Q: What does ML-r2SCAN+U give for HoTa2Fe3O11 (P-1, #2)?
A: The hole effective mass m_h* is 6 mₑ.

Task: estimate the ML-HSE06 result for SrPtBi2 (Cccm, #66).
Answer: estimated electronic band gap 0.0 eV